Surrogate-model predictions

orthorhombic BaPd(010)/marcasite-type CuSe2(101)
functional: ML-estimated r2SCAN+rVV10
W_sep: 2.5 J/m^2

P4/nmm LaOF(101) on P-3m1 BaMg2Sb2(0001)
functional: ML-estimated r2SCAN+rVV10
W_sep: 1 J/m^2